# Properties predicted by machine learning for real and hypothetical materials

a-Te0.64Al0.36O1.463N0.238 / ML-r2SCAN meta-GGA (remark: a learned potential made the glass) / form. energy -1.84 eV per atom
CdInP2O6 (P-31c, No. 163) / ML-HSE06 hybrid DFT / predicted band gap 2.92 eV
Cs2Al2As2O7 (Imm2, No. 44) / ML-r2SCAN meta-GGA / electron band mass 1.07 m0
columbium (Nb) (Pm-3n, No. 223), dilute Mn dopant / ML-r2SCAN meta-GGA / solution enthalpy referenced to the pure solute element 0.07 eV
SrLaCrO4 (I4mm, No. 107) / ML-r2SCAN meta-GGA / clamped-ion permittivity ε∞ computed with the r2SCAN functional 4.77
(10-14)-oriented Ba2Cd2NCl4F surface (R-3m, No. 166), from the bulk band edges / ML-r²SCAN+rVV10 / VBM depth below vacuum 4.80 eV
MgBe4C2HF (P63mc, No. 186), (F_Mg + Mg_F) defect complex, charge: 0 / ML-r2SCAN meta-GGA / E_f (close antisite pair) 4.56 eV
BaZnSbTe4 (P-1, No. 2) / ML-r2SCAN meta-GGA / bulk modulus K 20.0 GPa
Sr2Ca7Bi3N3 (P4/mbm) / ML-r²SCAN+rVV10 / predicted band gap 0.58 eV
ZnSiSb2 (I-42d), (116) surface / ML-r2SCAN meta-GGA / γ_surf 0.67 J m-2
ordered CdSe0.5S0.5 (P-4m2, No. 115) / ML-GW (G₀W₀@r²SCAN) / predicted band gap 2.00 eV
CsCu2PdI2Cl3 (Cm) / ML-r²SCAN+rVV10 / rigidity modulus 7.2 GPa
amorphous 91.9SiO2-8.1Ta2O5 (mol%) / ML-HSE06 hybrid DFT (remark: a learned potential made the glass) / predicted gap with tail states 5.67 eV
W70Hf14Fe16 metallic glass / ML-r2SCAN meta-GGA (remark: a learned potential made the glass) / mass density 16.34 g/cm³
(1 0 -1)-oriented HfMnCd6Fe2Ni2 surface (C2/c, No. 15) / ML-r2SCAN meta-GGA / work function φ 4.04 eV
ordered Ba0.5Sr0.5ZnOSe (Pc, No. 7), vacancy on the Se sublattice, in the growth limit that most favours this defect / ML-r²SCAN with HSE06 band edges (remark: further charges may be stable) / ΔHf (EF = E_VBM + Eg/2) 1.46 eV